{"formula": "cubic zirconia (111)/cubic iron disulfide (100) interface", "xc": "ML-r2SCAN+rVV10 with HSE06 band edges", "valence band discontinuity ΔEv (positive if higher in ZrO2) [eV]": -1.66}
{"formula": "orthorhombic osmium diphosphide (101)/tetragonal cadmium tin arsenide (100) interface", "xc": "ML-r2SCAN+rVV10 with HSE06 band edges", "valence band discontinuity ΔEv (positive if higher in OsP2) [eV]": -0.22}
{"formula": "cubic boron phosphide (111)B/trigonal silica (10-10) interface", "xc": "ML-r2SCAN+rVV10 with HSE06 band edges", "valence band discontinuity ΔEv (positive if higher in BP) [eV]": 4.06}
{"formula": "P63/mmc MoS2(0001) on I41/a SrWO4(001)", "xc": "ML-r2SCAN+rVV10 with HSE06 band edges", "valence band discontinuity ΔEv (positive if higher in MoS2) [eV]": 2.61}